Learned estimates of DFT results for possibly hypothetical materials (not simulated directly):

ML-DFT (r2SCAN) gives the (001) face of Rh2PtGe (Cmcm) an electron work function of 4.8 eV. ML-DFT (r2SCAN) gives the (010) face of FeRh2Cu3 (Cmmm) an electron work function of 4.7 eV. ML-DFT (r2SCAN) gives the (001) surface of TaPdAg (P4/nmm) an electron work function of 4.0 eV. ML-DFT (r2SCAN) predicts that the (101) face of LaCoAs2 (P4/nmm) has an electron work function of 4.4 eV. ML-DFT (r2SCAN) predicts that the (010) face of RhBiSn (P2_1/c) has an electron work function of 4.3 eV. ML-r2SCAN+rVV10 predicts that the (11-20) face of C5Ga2 (R-3m) has an electron work function of 4.4 eV. ML-r2SCAN+rVV10 gives the (201) surface of Cr4B (P-4m2) an electron work function of 4.5 eV. ML-DFT (r2SCAN) predicts that the (111) face of SrZrSi (P2/m) has an electron work function of 3.1 eV.